Surrogate-model predictions

When trigonal Se(101̄0) with a cubic Si(110) overlayer is calculated with ML-r2SCAN+rVV10, the separation work is 1.39 J/m^2. When orthorhombic BaCl₂(001) with an orthorhombic Cu₃Al(100) overlayer is calculated with ML-r2SCAN+rVV10 (remark: this method failed a lab check: work of separation), the separation work is 0.46 J/m^2. When Pm-3m Cu3Au(100) on Im-3m Ta(100) is calculated with ML-r2SCAN+rVV10, the separation work is 3.89 J/m^2. When cubic LiI(100) with an orthorhombic K₂PtS₂(011) overlayer is calculated with ML-r2SCAN+rVV10, the separation work is 0.25 J/m^2. We ran ML-r2SCAN+rVV10 on P4132 Nb3Al2C(100) on P-3m1 SrMg2N2(10-11) (remark: this method failed a lab check: work of separation) and found that its separation work is 1.88 J/m^2. We ran ML-r2SCAN+rVV10 on Pnma TiB(101) on Pmn21 TaIrTe4(001) and found that its separation work is 2.04 J/m^2. When tetragonal YSi₂(103) with a cubic ScPt(111) overlayer is calculated with ML-r2SCAN+rVV10, the separation work is 2.75 J/m^2. We ran ML-r2SCAN+rVV10 on P42/mnm RuO2(101) on Fm-3m ScAs(100) and found that its separation work is 1.73 J/m^2. When hexagonal WC(101̄0) with a tetragonal TiH₂(101) overlayer is calculated with ML-r2SCAN+rVV10, the separation work is 3.57 J/m^2. When tetragonal ZnSnAs₂(110) with a cubic MgCu₂(111) overlayer is calculated with ML-r2SCAN+rVV10 (remark: this method failed a lab check: work of separation), the separation work is 1.68 J/m^2. When cubic TiW(110) [bcc (110)] with a cubic HfC(100) overlayer is calculated with ML-r2SCAN+rVV10, the separation work is 3.65 J/m^2. When cubic PbS(100) with a tetragonal BaHCl(101) overlayer is calculated with ML-r2SCAN+rVV10, the separation work is 0.63 J/m^2. We ran ML-r2SCAN+rVV10 on tetragonal AlInAs₂(112) [zincblende (110)] with an orthorhombic ScAlN₂(110) [wurtzite (10-10)] overlayer and found that its separation work is 1.39 J/m^2. We ran ML-r2SCAN+rVV10 on hexagonal Be(0001) with a cubic YPt₂(111) overlayer and found that its separation work is 3.62 J/m^2. When orthorhombic PbCl₂(001) with a rhombohedral RbTmS₂(0001) overlayer is calculated with ML-r2SCAN+rVV10, the separation work is 0.27 J/m^2. We ran ML-r2SCAN+rVV10 on cubic TiN(100) with a cubic MgAg(100) overlayer and found that its separation work is 1.2 J/m^2. When tetragonal TaRu(101) with a tetragonal FePd(101) overlayer is calculated with ML-r2SCAN+rVV10, the separation work is 4.17 J/m^2. We ran ML-r2SCAN+rVV10 on cubic ThP(100) with a cubic Rh(100) overlayer and found that its separation work is 3.86 J/m^2. We ran ML-r2SCAN+rVV10 on rhombohedral NaTmS₂(101̄4) with a cubic Al(110) overlayer (remark: this method failed a lab check: work of separation) and found that its separation work is 0.96 J/m^2. We ran ML-r2SCAN+rVV10 on cubic LuRh₂(111) with a hexagonal HfB₂(101̄1) overlayer and found that its separation work is 4.51 J/m^2. We ran ML-r2SCAN+rVV10 on cubic CdO(100) with a tetragonal Mo₅Si₃(110) overlayer (remark: this method failed a lab check: work of separation) and found that its separation work is 2.41 J/m^2. We ran ML-r2SCAN+rVV10 on tetragonal InGaSb₂(100) [zincblende (110)] with a cubic AuZn(110) overlayer (remark: this method failed a lab check: work of separation) and found that its separation work is 1.2 J/m^2. When cubic Cu₃TaSe₄(110) with a hexagonal YGa₂(101̄1) overlayer is calculated with ML-r2SCAN+rVV10 (remark: this method failed a lab check: work of separation), the separation work is 1.14 J/m^2. We ran ML-r2SCAN+rVV10 on Fm-3m TaN(100) on I-42d CdSiAs2(101) (remark: this method failed a lab check: work of separation) and found that its separation work is 0.62 J/m^2.